Estimated by a model fitted to DFT

ML-HSE06 predicts that Nb on Ga's site next to interstitial Co in hexagonal GaN has a fixed-charge binding energy for Nb_Ga(0) + Co_i(+1) → Nb_Ga–Co_i(+1) of 0.53 eV.
estimated HSE06 predicts that Cd on In's site next to interstitial Cu in bixbyite In2O3 (Ia-3) has a binding energy (positive if they attract) (between neutral defects) of 2.67 eV.